These calculated values have been blurred a little, so none is exact

{"formula": "cadmium(II) telluride", "case": "diffusion of interstitial Cu, q = +1", "xc": "approximate DFT-r2SCAN", "barrier to long-range migration in three dimensions [eV]": 0.59}
{"formula": "α-quartz silicon(IV) oxide", "case": "C–Na complex (C_Si–Na_i)", "xc": "approximate DFT-HSE06", "remark": "the host may rearrange around C_Si–Na_i(-1); C_Si–Na_i can rearrange into a lower defect", "(0/−1) level's depth below the conduction band minimum [eV]": 1.82}